| Formula | Space group | Case | Functional | Remark | (+/0) thermodynamic transition level above the valence band edge [eV] |
|---|---|---|---|---|---|
| monoclinic gallium hafnium oxide Ga$_{2}$HfO$_{5}$ | P2$_{1}$/c, #14 | point defect V$_{Hf}$ | ML-r2SCAN with HSE06 band edges | further charges may be stable | 1.36 |
| cubic Zn$_{4}$P$_{6}$N$_{12}$S | I$\bar{4}$3m, #217 | point defect N$_{i}$ | ML-HSE06 | further charges may be stable | 1.80 |
| rhombohedral lithium tantalum fluoride LiTaF$_{6}$ | R$\bar{3}$, #148 | point defect S$_{F}$ | ML-HSE06 | further charges may be stable | 4.17 |
| triclinic Fe$_{2}$Mn$_{4}$Si$_{3}$C$_{12}$N$_{16}$ | P$\bar{1}$, #2 | point defect Mg$_{Fe}$ | ML-r2SCAN with HSE06 band edges | further charges may be stable | 0.79 |
| rhombohedral silver bismuth sulfide AgBiS$_{2}$ | R$\bar{3}$m, #166 | point defect Br$_{S}$ | ML-r2SCAN with HSE06 band edges | further charges may be stable | 1.08 |
| hexagonal calcium copper phosphide CaCuP | P6$_{3}$/mmc, #194 | point defect Y$_{Ca}$ | ML-r2SCAN with HSE06 band edges | further charges may be stable | 0.35 |
| orthorhombic actinium aluminum sulfide Ac$_{3}$AlS$_{6}$ | Cmc2$_{1}$, #36 | point defect S$_{Ac}$ | ML-HSE06 | further charges may be stable | 1.02 |
| arsenopyrite (FeAsS) | - | point defect Br$_{S}$ | ML-r2SCAN with HSE06 band edges | further charges may be stable | 0.71 |
| orthorhombic zinc tin oxide ZnSn$_{2}$O$_{5}$ | Cmcm, #63 | point defect Sb$_{Sn}$ | ML-DD-RSH-CAM | further charges may be stable | 4.30 |
| tetragonal CaGeO$_{3}$ | I4$_{1}$/a, #88 | point defect Sb$_{Ge}$ | ML-r2SCAN with HSE06 band edges | further charges may be stable | 3.87 |
| Al$_{2}$CaO$_{4}$-II | - | point defect Ca$_{i}$ | ML-HSE06 | further charges may be stable | 6.21 |
| MgHf(SO4)3 | R3c | interstitial Pd | ML-HSE06 | further charges may be stable | 3.81 |